| formula | space group | case | theory | remark | result |
|---|---|---|---|---|---|
| CoCrSbO6 | P42nm | - | ML-r²SCAN+U and PBEsol+U | - | electronic permittivity 9.8 |
| Ti$_{2}$Y$_{3}$Zn | P6$_{3}$/mmc, no. 194 | - | ML-r²SCAN | - | estimated band gap 0.00 eV |
| LiPd6Pt | Fm-3m | (311) surface | ML-r²SCAN | - | work function 4.71 eV |
| Mn$_{3}$Se$_{5}$Si (101) surface | Pmn2$_{1}$, no. 31 | - | ML-r²SCAN+rVV10 | - | ionization energy 5.28 eV |
| amorphous AlZrLuO$_{x}$ (Al:Zr:Lu = 55:27:18) | - | - | ML-r²SCAN+rVV10 | a learned potential made the glass | Young's modulus 137 GPa |
| Al$_{0.8125}$Ga$_{0.1875}$As$_{0.4375}$P$_{0.5625}$/Al$_{0.8125}$Ga$_{0.1875}$As$_{0.125}$P$_{0.875}$ heterostructure grown on AlAs$_{0.5}$P$_{0.5}$(001) | - | - | ML-HSE06 + spin-orbit coupling | this method failed a lab check | electron barrier from the first layer into the second -0.14 eV |
| Al$_{4}$Au$_{3}$Ba$_{2}$Cu | P$\bar{4}$m2, no. 115 | - | ML-r²SCAN | - | estimated band gap 0.00 eV |
| Os3Ti on amorphous HfSiO4 with 7 O/nm² between them | - | - | ML-r²SCAN | a learned potential made the glass; this method failed a lab check | effective work function 5.13 eV |
| ErPt$_{2}$/SiGe (100) stack | - | - | ML-r²SCAN with HSE06 band edges | this method failed a lab check; 4f levels left out | electron barrier 0.59 eV |
| CaCl$_{9}$Sn$_{2}$Tl$_{3}$ | P$\bar{3}$c1, no. 165 | $\mathrm{H_{i}}$ center | an ML model of the study of a defect (r²SCAN+rVV10, against HSE06's band edges) | further charges may be stable | defect's formation energy in mid-gap, under the growth that favours it 1.44 eV |
| NiRh5 | Pmmm | (110) surface | ML-RPBE | - | adsorption energy of Cl by RPBE -0.89 eV |
| Cr$_{3}$Ge$_{2}$V$_{3}$ (10$\bar{1}$7) surface | R3m, no. 160 | - | ML-r²SCAN+rVV10 | - | surface energy 2.70 J/m² |
| orthorhombic FeSe$_{2}$ (001)/cubic BAs (111)B junction | - | - | ML-r²SCAN+rVV10 with HSE06 band edges | - | valence offset (film less substrate) -0.60 eV |
| hexagonal MoS$_{2}$ (0001)/rhombohedral KErS$_{2}$ (10$\bar{1}$4) interface | - | - | ML-r²SCAN+rVV10 | this method failed a lab check | work of separation 0.35 J/m² |
| Dy$_{2}$OS$_{2}$ | P2$_{1}$/c, no. 14 | $\mathrm{Mg_{Dy}}$ center | ML-r²SCAN with HSE06 band edges | further charges may be stable; 4f levels left out | transition level above valence band (0/-1) 0.36 eV |
| Br$_{8}$Cl$_{4}$Rb$_{18}$STe$_{2}$ | P4bm, no. 100 | - | ML-r²SCAN+rVV10 | without LO-TO splitting | highest zone-center phonon 182 cm⁻¹ |
| Hf23Zn6Fe3SiRu4 | P4/mmm | - | ML-r²SCAN | - | plasma frequency 2.11 eV |
| Ru (0001) on a KBr (110) (rock salt structure) substrate | - | - | ML-r²SCAN+rVV10 with HSE06 band edges | - | electron barrier 2.08 eV |
| amorphous NbZrO$_{x}$ (Nb:Zr = 64:36) | - | - | ML-r²SCAN with HSE06's shift | a learned potential made the glass; this method failed a lab check | estimated Tauc gap 4.26 eV |
| film of Pb$_{3}$Re on amorphous SiO$_{2}$ | - | - | ML-r²SCAN | a learned potential made the glass; this method failed a lab check | effective work function 3.91 eV |
| Nb$_{6}$Pd | P$\bar{1}$, no. 2 | - | ML-r²SCAN | - | shear modulus 49 GPa |
| CuRhO2 | R-3m | Tc on Rh's site | ML-r²SCAN with HSE06 band edges | further charges may be stable | transition level above valence band (0/-1) 2.07 eV |
| amorphous SiO$_{2}$–HfO$_{2}$ dielectric stack incorporating a layer of Nb–Sn–O with cation fractions of 50% Nb and 50% Sn | - | - | ML-r²SCAN | a learned potential made the glass; this method failed a lab check; the HfO2 is largely crystalline | threshold shift -0.159 V |
| ordered ZnTe$_{0.5}$Se$_{0.5}$ | P$\bar{4}$m2, no. 115 | $\mathrm{V_{Te}}$ center, defect formation energy minimized over growth conditions | ML-r²SCAN+rVV10 with HSE06 band edges | further charges may be stable | formation energy with Fermi level in mid gap 2.14 eV |